Compound, Symmetry, System, Method, Result
Al3 Ba1 Dy1 Fe1 In2, P2/m, -, ML-r2SCAN, interband contribution to ε2 at 3 eV 16.5
Cs2Sn(AsO3)2, R-3m, -, ML-r2SCAN, hole effective mass along the c axis 11.9 m_e
H1 K3 O1 S4 W1, Pmn21, -, ML-r2SCAN+rVV10 and r2SCAN, maximum longitudinal piezoelectric voltage coefficient g33* 89 mV m/N
Li1 Nd2 O6 Os1, P21/c, -, ML-r2SCAN, lattice vibrational free energy at 600 K -60 meV/atom
Pd12 Rh1 Ru1 Sb6 Y6, P4/mmm, -, ML-r2SCAN, density of states at the Fermi energy 0.435 per eV per atom
As2 Br2 Ca3 Mn1, P-3m1, -, ML-r2SCAN+rVV10, atomisation energy per atom 3.99 eV atom⁻¹
La5ZrMnTe2N5, P1, -, ML-r2SCAN shifted to the HSE06 gap, long-wavelength refractive index 3.14
BaSiV2O8, P-3, at 300 K, ML-r2SCAN, lattice thermal diffusivity (D_lat) 1.34 mm²/s
Ag2FeCl5, C2/c, at 300 K, ML-r2SCAN+U, c-axis lattice thermal conductivity 0.49 W/mK
In3 La1 O12 Sc4, Pm, -, ML-r2SCAN, maximum longitudinal piezoelectric voltage coefficient g33* 17 mV m/N
Ge3 In2 Pd5 Sn3 Ti2, P-3, -, ML-r2SCAN, average elastic wave velocity vm 2.31 km s⁻¹
Gd3 Ni1 Si2, Pnma, -, ML-r2SCAN, average elastic wave velocity vm 2.76 km s⁻¹
F6 N1 O1 P1, P21, -, ML-r2SCAN+rVV10, vibrational zero-point energy 85 meV/atom
Ag1 Ba1 O2, P4/mmm, -, ML-r2SCAN, electronic DOS at the Fermi energy 0.144 per eV per atom
Ca1 O4 Rb1 V1, Cmcm, -, ML-r2SCAN, electronic polarizability 11.3 Å³ per formula unit
Ga1 Pt2 Si2 Sr1, P-3m1, -, ML-r2SCAN, bandwidth of hyperbolic dispersion 0.786 eV